formula, space group, method, mean electron effective mass [m_e]
C4H4CuN3Se3, Pnma, ML-r²SCAN+rVV10, 2.9